{"formula": "CaP(101̄0) [P6̄2m] on BaGeF₆(011̄2) [R3̄m]", "xc": "ML-r2SCAN+rVV10", "remark": "this method failed a lab check", "work of separation W_sep [J/m^2]": 1.0}
{"formula": "Im-3m Fe(110) on Cmcm HfTe5(010)", "xc": "ML-r2SCAN+rVV10", "remark": "this method failed a lab check", "work of separation W_sep [J/m^2]": 1.4}
{"formula": "ZnIn₂Te₄(100) [I4̄] on WSe₂(0001) [P6₃/mmc]", "xc": "ML-r2SCAN+rVV10", "remark": "this method failed a lab check", "work of separation W_sep [J/m^2]": 0.2}
{"formula": "Ge(100) [Fd3̄m] on MnBi(101̄0) [P6₃/mmc]", "xc": "ML-r2SCAN+rVV10", "remark": "this method failed a lab check", "work of separation W_sep [J/m^2]": 1.3}